Output of a DFT surrogate for real and hypothetical materials (not calculations)

Q: What does ML-HSE06 with spin–orbit coupling give for the InxGa1−xSb (x = 0.4375)–InSb heterointerface, (110) orientation, at the in-plane lattice constant of In0.75Al0.25Sb (remark: this method failed a lab check)?
A: The conduction band offset of the second layer with respect to the first layer is 0.22 eV.

Task: estimate the ML-r2SCAN meta-GGA result for Ca3Pd2 (space group R-3).
Answer: unscreened plasma frequency 2.78 eV

Task: estimate the ML-r2SCAN meta-GGA result for a-In0.53Al0.31W0.16O1.74 (remark: a learned potential made the glass).
Answer: low-frequency dielectric constant 13.9

Task: estimate the ML-r²SCAN+rVV10 with HSE06 band edges result for Cmcm InBr(010) on I4/mmm BaO2(001).
Answer: valence band offset of the film with respect to the substrate 1.49 eV